Output of a DFT surrogate for possibly hypothetical materials (not simulated directly).

With ML-DFT-HSE06, we obtain for a neodymium substitutional on mercury in magnesium mercury selenide Mg₃Hg₂Se₅ (I4̄m2) (remark: further charges may be stable; 4f levels left out) a trap level Et − Ev (+/0) of 1.54 eV.
With ML-DFT-HSE06, we obtain for Si on Ga's site in GaAlN2 (Pmc21) (remark: further charges may be stable) a trap level Et − Ev (+/0) of 4.36 eV.
With ML-DD-RSH-CAM, we obtain for an iron substitutional on platinum in Sr₂Zn₂Ag₂PtO₇ (P1) (remark: further charges may be stable) a trap level Et − Ev (+/0) of 0.36 eV.
With ML-DFT-r2SCAN, we obtain for a bismuth substitutional on copper in copper vanadium nitride CuVN₂ (Pna2₁) (remark: further charges may be stable) a trap level Et − Ev (+/0) of 1.30 eV.
Calculations on Tb on Cu's site in LaCuSe2 (P21/c) with ML-r2SCAN with HSE06 band edges (remark: further charges may be stable; 4f levels left out) yield a trap level Et − Ev (+/0) of 1.63 eV.
Calculations on tellurium on the cadmium site in cadmium zinc telluride CdZn₄Te₅ (I4̄m2) with ML-DFT-HSE06 (remark: further charges may be stable) yield a trap level Et − Ev (+/0) of 0.42 eV.
Calculations on a chromium substitutional on magnesium in magnesium zinc selenide MgZnSe₂ (Cm) with ML-DFT-HSE06 (remark: further charges may be stable) yield a trap level Et − Ev (+/0) of 0.63 eV.
Calculations on cadmium on the sulfur site in cadmium mercury sulfide CdHgS₂ (Pna2₁) with ML-DFT-HSE06 (remark: further charges may be stable) yield a trap level Et − Ev (+/0) of 1.36 eV.
With ML-DFT-HSE06, we obtain for an indium substitutional on cadmium in Cd₂(SO₄)(OH)₂ (C2/c) (remark: further charges may be stable) a trap level Et − Ev (+/0) of 4.22 eV.
With ML-r2SCAN with HSE06 band edges, we obtain for Si on Be's site in CaBe4CN2 (Amm2) (remark: further charges may be stable) a trap level Et − Ev (+/0) of 1.96 eV.
With ML-DFT-HSE06, we obtain for a palladium substitutional on rhenium in rhenium iron phosphide ReFe₁₅P₆₄ (C2) (remark: further charges may be stable) a trap level Et − Ev (+/0) of 0.26 eV.
Calculations on a vacant vanadium site in Ag₃VSe₂S₂ (P1̄) with ML-r2SCAN+rVV10 with HSE06 band edges (remark: further charges may be stable) yield a trap level Et − Ev (+/0) of 0.40 eV.